UTeO₆ [P2₁/c] | ML-r2SCAN+rVV10 | calculated density: 7.2 g/cm3